These calculated values have been blurred a little, so none is exact

Task: estimate the approximate HSE06 result for a substitutional Si impurity at the Ga site adjacent to a substitutional F impurity at the N site (Si$_{Ga}$–F$_{N}$) in wurtzite GaN [P6$_{3}$mc].
Answer: binding energy (positive if they attract) (between neutral defects) -0.31 eV

Task: estimate the approximate HSE06 result for an interstitial N atom adjacent to a substitutional Cl impurity at the C site (N$_{i}$–Cl$_{C}$) in 4H-SiC (remark: Cl_C–N_i(+2) is lower with its parts further apart; N_i can rearrange into a lower defect).
Answer: binding energy (positive if they attract) (Cl_C(+2) + N_i(0) → Cl_C–N_i(+2)) 1.24 eV

Q: What does approximate HSE06 give for Cl on O's site next to interstitial H in β-Ga2O3 [C2/m]?
A: The binding energy (positive if they attract) (Fermi level at the host's own trapped hole's level) is -0.45 eV.

Q: What does approximate HSE06 give for interstitial O adjacent to interstitial O (O$_{i}$–O$_{i}$) in cubic Y$_{2}$O$_{3}$?
A: The transition level above valence band (0/-2) is 2.27 eV.

Task: estimate the approximate HSE06 result for a substitutional Zn impurity at the In site adjacent to a substitutional Hf impurity at the In site (Zn$_{In}$–Hf$_{In}$) in cubic In$_{2}$O$_{3}$.
Answer: binding energy (positive if they attract) (Hf_In(+1) + Zn_In(-1) → Hf_In–Zn_In(0)) 0.51 eV

Task: estimate the approximate HSE06 result for Al on Hf's site next to F on O's site in monoclinic HfO2 [P21/c].
Answer: binding energy (positive if they attract) (Al_Hf(-1) + F_O(+1) → Al_Hf–F_O(0)) 0.66 eV

Q: What does approximate HSE06 give for Ca on Al's site next to Ge on Al's site in alpha-Al2O3 [R-3c] (remark: some electrons of Ca_Al–Ge_Al(-3) may be the host's own)?
A: The transition level above valence band (-2/-3) is 8.23 eV.

Q: What does approximate HSE06 give for an interstitial O atom adjacent to an interstitial C atom (O$_{i}$–C$_{i}$) in diamond cubic Si?
A: The binding energy (positive if they attract) (C_i(+1) + O_i(0) → C_i–O_i(+1)) is 1.51 eV.